These calculated values have been blurred a little, so none is exact

formula & system & theory & remark & result \\
\hline
monoclinic HfO2 & Sc_Hf-H_i complex & approximate HSE06 & - & depth of the +1/0 level below the CBM 5.06 eV \\
α-GaN & substitutional Be on the Ga site as a nearest neighbour of F at an interstitial site & approximate HSE06 & Be_Ga–F_i(+1) can rearrange into a lower defect; Be_Ga–F_i can rearrange into a lower defect & E(+1/0) − E_VBM -0.08 eV \\
4H-SiC & Ga replacing a Si atom next to Mg at a Si site & approximate HSE06 & - & transition level below conduction band (0/-1) 2.58 eV \\
Hf0.5Zr0.5O2 in hafnia's polar orthorhombic form, with Hf and Zr in alternate (001) planes & N atom occupying an O site paired with Sr in place of one Hf atom & approximate HSE06 & - & ε(+2/+1) − E_V 1.43 eV \\